Estimates, from a fitted model

For each compound: ML-estimated cell parameter a [nm]; ML-estimated melting point [K]; ML-estimated Debye characteristic temperature [kelvins]
intermetallic CaSnHg [No. 186] is 0.493 1094 214
calcium antimonide (CaSb) [No. 225] is 0.78 1528 244
FeSrSO [P4/nmm] is 0.428 1757 312
MgSn3H7NO6 [No. 173] is 0.81 672 281
beryllium rhenium hydride (Be3ReH7) [No. 194] is 0.548 981 520
MgCoMo3O8 [P63mc] is 0.543 1556 489
sodium germanide (Na24Ge136) [No. 227] is 1.38 748 281
barium manganese molybdenum oxide (Ba3MnMo2O9) [No. 164] is 0.578 1828 390
NdFeNi2 [Fm-3m] is 0.616 1206 233
barium titanium oxide (Ba0.05Ti0.95O2) [No. 164] is 0.448 1867 619
KB6Cl6 [No. 205] is 1.07 527 223
CeV2H2S6 [No. 164] is 0.74 1110 280
rubidium chromium iron oxide (RbCr2FeO8) [No. 164] is 0.532 1061 298
Ho6Mg(SiSe7)2 [No. 173] is 1.01 1482 238
intermetallic SrMg1.2Ga0.8 [No. 129] is 0.603 959 258
Ir0.36Cr0.64O2 [P42/mnm] is 0.437 1727 578
PrPPd [No. 189] is 0.436 1733 275
Cu0.65Ga0.615Si0.075Ge0.3S2 [No. 122] is 0.553 1229 330
intermetallic HoBiPt0.3Zn0.7 [No. 216] is 0.77 1449 200
GdTa4P12 [Im-3] is 0.73 1726 451
lithium copper arsenide (LiCu2As2) [No. 139] is 0.397 1067 270
magnesium tantalum cobalt oxide (MgTa2Co3O9) [No. 165] is 0.528 1875 470
terbium hafnium selenide (Tb2Hf2Se7) [No. 227] is 1.07 1765 229
Ni2P2Rb [No. 139] is 0.394 1278 261